| crystal | symmetry | theory | RI |
|---|---|---|---|
| VO(NO3)2 | Cm | ML-HSE | 1.7 |
| NaDyV₂P₂O₁₂ | C2/c | ML-r²SCAN | 1.9 |
| Mg₅OS₄ | I-4m2 | ML-r²SCAN | 2.0 |
| Cu3TaTe2Se2 | Cmm2 | ML-r2SCAN and r2SCAN+rVV10 | 2.8 |
| GaNbPdO6 | P-31c | ML-HSE | 2.6 |
| Y2FeGaO6 | P21/c | ML-r2SCAN+U and HSE06 | 2.1 |
| K2Pd3S4 | Fmmm | ML-HSE | 2.4 |
| LiY₁₄InBr₂₄ | Pc | ML-HSE | 2.4 |
| CaY₂Te₄ | Imma | ML-r2SCAN and r2SCAN+rVV10 | 2.7 |
| Sr4TeS3 | R-3m | ML-r2SCANh, of the electrons alone, at long wavelengths | 2.1 |
| La₂Ta₂O₇F₂ | C2/m | ML-HSE | 2.0 |
| CaMg₂As₂ | P-3m1 | ML-HSE | 2.8 |